Calculated results with some random noise added

formula	symmetry	system	method	remark	result
crystalline InGaZnO4, with Ga and Zn ordered in rows	-	Al at a Zn site paired with a N atom occupying an O site	approximate HSE06	-	binding energy of the complex formed via Al_Zn(+1) + N_O(0) → Al_Zn–N_O(+1) -0.28 eV
GaN	P63mc	interstitial Mg in the +2 charge state, wurtzite	approximate r2SCAN	-	migration enthalpy (in all three dimensions) 2.42 eV
hexagonal BN	-	C on B's site next to a vacancy of B	approximate HSE06	v_B can rearrange into a lower defect	equilibrium binding energy at the valence band's top 0.08 eV
SnO	-	-1 state of Cl(i), tetragonal	approximate r2SCAN	-	migration barrier (within the (0 0 1) plane) 0.07 eV